orthorhombic Bi3Sb2Te2O5 (Pmma, no. 51), neutral Bi-site vacancy, Bi-rich by ML-r2SCAN => ΔEf -0.08 eV
Gd5Si2O12 (C2/m), neutral O vacancy, O-rich by ML-r2SCAN => ΔEf -0.06 eV
monoclinic AlPO4 (P2_1/c, no. 14), neutral O-site vacancy, O-rich by ML-r2SCAN => ΔEf 4.76 eV
monoclinic Cu6Sn5, neutral Cu-site vacancy, Cu-rich by ML-r2SCAN => ΔEf 0.30 eV
orthorhombic K2PdS2 (Immm, no. 71), neutral S-site vacancy, S-rich by ML-r2SCAN => ΔEf 2.76 eV
hexagonal MnCo3 (P6_3/mmc, no. 194), neutral Co-site vacancy, Co-rich by ML-r2SCAN => ΔEf 1.46 eV
monoclinic Cu3B3S4Se2 (C2, no. 5), neutral S-site vacancy, S-rich by ML-r²SCAN+rVV10 => ΔEf 3.00 eV
orthorhombic KMoF6 (Immm, no. 71), neutral F-site vacancy, F-rich by ML-r²SCAN+U => ΔEf 3.59 eV
cubic Bi4Ni6O19 (I23, no. 197), neutral O-site vacancy, O-rich by ML-r2SCAN => ΔEf -0.07 eV
monoclinic Sc2TaC2 (C2/c, no. 15), neutral Sc-site vacancy, Sc-rich by ML-r2SCAN => ΔEf 4.76 eV
tetragonal Sr2CaRuO6 (I4/m, no. 87), neutral O-site vacancy, O-rich by ML-r2SCAN => ΔEf 1.72 eV
MgNi2O4 (I41/amd), neutral O vacancy, O-rich by ML-r2SCAN => ΔEf 2.48 eV
orthorhombic NaTiO(AsO4) (Pnma, no. 62), neutral O-site vacancy, O-rich by ML-r2SCAN => ΔEf 2.51 eV
rhombohedral Ba3NiO4 (R-3, no. 148), neutral O-site vacancy, O-rich by ML-r2SCAN => ΔEf 4.02 eV
rhombohedral NiHf(GaO3)2 (R-3, no. 148), neutral O-site vacancy, O-rich by ML-r2SCAN => ΔEf 5.31 eV
cubic Ca2AlTaO6 (Fm-3m, no. 225), neutral Al-site vacancy, Al-rich by ML-r2SCAN => ΔEf 12.82 eV
monoclinic GdZr7O15F (Cm, no. 8), neutral O-site vacancy, O-rich by ML-r2SCAN => ΔEf 6.08 eV
trigonal BiTiSbO6 (P312, no. 149), neutral O-site vacancy, O-rich by ML-r2SCAN => ΔEf 3.45 eV
cubic YNb2Al20 (Fd-3m, no. 227), neutral Al-site vacancy, Al-rich by ML-r2SCAN => ΔEf 0.58 eV
trigonal LiBaSbTe3 (P3m1, no. 156), neutral Te-site vacancy, Te-rich by ML-r²SCAN+rVV10 => ΔEf 1.92 eV
monoclinic MgSc3N4 (C2/m, no. 12), neutral N-site vacancy, N-rich by ML-r2SCAN => ΔEf -0.24 eV
Pd2TiIn (Fm-3m), neutral Pd vacancy, Pd-rich by ML-r2SCAN => ΔEf 1.26 eV
monoclinic Ca2HfC2 (C2/c, no. 15), neutral C-site vacancy, C-rich by ML-r2SCAN => ΔEf 1.62 eV
monoclinic Fe4Si6B4Te (P2_1, no. 4), neutral B-site vacancy, B-rich by ML-r2SCAN => ΔEf 1.33 eV